Learned estimates of DFT results (not calculations)

ML-r2SCAN meta-GGA run on intermetallic Ca2Pb3 (space group P4/mbm) finished: phonon-limited resistivity at 300 K = 49 μΩ cm